Surrogate-model predictions

C-site Sr with an adjacent C vacancy [-2] in 4H-SiC was studied in ML-predicted r2SCAN, where its rate-limiting migration barrier equals 4.3 eV.
Within estimated HSE06, the -4 state of Ga-site Ba with an adjacent Ga vacancy in GaN (wurtzite) is found to have a migration enthalpy of 2.68 eV.
Substitutional La on the Hf sublattice next to a Li_Hf substitution in ferroelectric orthorhombic HfO2 was studied in ML-estimated HSE06 (remark: shallow levels aren't counted), where its transition level for 0/-1 relative to the VBM equals 1.13 eV.